compound & symmetry & case & functional & remark & result \\
\hline
HfSiO$_{4}$ (100)/Gd$_{3}$BiO$_{3}$ (001) interface & - & - & ML-r2SCAN+rVV10 & this method failed a lab check & work of separation 1.12 J/m² \\
MgCdZn$_{2}$Se$_{4}$ & No. 121 & substitutional indium impurity at the zinc site (InZn) & ML-HSE06 & further charges may be stable & transition level above valence band (+1/0) 2.43 eV \\
Sr$_{4}$ScCu$_{3}$ & No. 25 & - & ML-r²SCAN & - & formation energy 0.01 eV per atom \\
GeSe (100) with a hexagonal Co (0001) overlayer & - & - & ML-r2SCAN+rVV10 with HSE06 band edges & this method failed a lab check & electron barrier 0.41 eV \\
FrKLiFeF$_{6}$ & No. 216 & - & ML-r2SCAN, quasi-harmonic to first order & - & mean linear thermal expansion at 300 K by r2SCAN 35.9 10⁻⁶/K \\
Ir (111) coating on VN (001) & - & - & ML-r2SCAN+rVV10 & this method failed a lab check & work of separation 2.59 J/m² \\
amorphous Si53Ca32Co15 oxynitride with 44% N & - & - & ML-r2SCAN+rVV10 & a learned potential made the glass & density 3.16 g/cm³ \\
La$_{2}$ScAlO$_{6}$ & No. 14 & substitutional magnesium impurity at the scandium site (MgSc) & ML-r2SCAN with HSE06 band edges & further charges may be stable & transition level above valence band (0/-1) 0.67 eV \\
Y$_{3}$In$_{5}$O$_{12}$ & No. 230 & - & ML-r2SCANh & without LO-TO splitting & highest zone-center phonon 698 cm⁻¹ \\
CaMgCdTe$_{3}$ & No. 9 & tellurium monovacancy (VTe) & ML-HSE06 & further charges may be stable & transition level above valence band (0/-1) 2.50 eV \\
Ba$_{3}$CaPd$_{3}$Si$_{20}$ & No. 1 & - & ML-r²SCAN & - & plasma frequency 1.77 eV \\
C$_{16}$H$_{19}$IO$_{3}$S & No. 11 & - & ML-r2SCAN+rVV10 & - & hole mass 7.8 m_e \\
Ba$_{5}$AsCr$_{4}$O$_{9}$F$_{21}$ & No. 62 & - & ML-HSE06 & - & predicted band gap 3.92 eV \\
WMnPd$_{2}$ & No. 123 & - & ML-r²SCAN & - & shear modulus 98 GPa \\
amorphous Ga$_{41}$S$_{33}$Si$_{21}$Se$_{5}$ & - & - & ML-HSE06 & a learned potential made the glass & predicted gap without tail states 2.31 eV \\
CrPr$_{2}$N$_{4}$ & No. 139 & (1 0 3) surface & ML-GGA-PBEsol & - & work function 4.04 eV \\